These calculated values have been blurred a little, so none is exact

Within approximate HSE06, C on O's site next to interstitial F in alpha-quartz SiO2 (space group P3221) (remark: C_O–F_i can rearrange into a lower defect) is found to have a charge-state transition level (0/+1) referenced to the VBM of 2.29 eV.
The (N_O + Be_Ga) complex in beta-Ga2O3 (space group #12) was studied in approximate HSE06 (remark: Be_Ga–N_O(+2) has rearranged away from the named sites; the host may rearrange around Be_Ga–N_O(+2); the host may rearrange around Be_Ga–N_O(+3)), where its charge-state transition level (+2/+3) referenced to the VBM equals 1.66 eV.
B on C's site next to interstitial H in 4H-SiC (space group P63mc) was studied in approximate HSE06 (remark: at or just beyond a band edge in HSE06), where its charge-state transition level (0/+1) referenced to the VBM equals 0.41 eV.
The (V_O + Al_Hf) complex in monoclinic HfO2 (space group #14) was studied in approximate HSE06 (remark: at or just beyond a band edge in HSE06), where its charge-state transition level (-3/-2) referenced to the VBM equals 5.41 eV.
The (V_N + As_N) complex in Ga1 N1 was studied in approximate HSE06, where its charge-state transition level (-1/0) referenced to the VBM equals 2.82 eV.
The (C_Si + C_Si) complex in beta-Si3N4 was studied in approximate HSE06 (remark: C_Si–C_Si(-4) may not be converged), where its charge-state transition level (-4/-2) referenced to the VBM equals 4.81 eV.
The (S_N + Li_Al) complex in Al1 N1 was studied in approximate HSE06, where its charge-state transition level (0/+1) referenced to the VBM equals 0.74 eV.
Within approximate HSE06, the (N_O + Mg_Al) complex in rhombohedral LaAlO3 (space group #167) (remark: Mg_Al–N_O(+1) has rearranged away from the named sites; the host may rearrange around Mg_Al–N_O(+1)) is found to have a charge-state transition level (-1/+1) referenced to the VBM of 1.76 eV.
Within approximate HSE06, Au on Si's site next to interstitial Li in diamond cubic Si (space group Fd-3m) is found to have a charge-state transition level (-1/0) referenced to the VBM of 1.02 eV.
The (N_O + La_Zr) complex in monoclinic Hf1 O4 Zr1 (space group #7) (modeled as an ordered alloy) was studied in approximate HSE06, where its charge-state transition level (0/+1) referenced to the VBM equals 2.09 eV.
Within approximate HSE06, the (Ta_Zr + N_O) complex in monoclinic ZrO2 (space group #14) (remark: N_O–Ta_Zr(+8) may not be converged; N_O–Ta_Zr(+6) may not be converged) is found to have a charge-state transition level (+6/+8) referenced to the VBM of 0.44 eV.
The (Y_Hf + B_Si) complex in hafnon (HfSiO4) was studied in approximate HSE06, where its charge-state transition level (-1/0) referenced to the VBM equals 1.79 eV.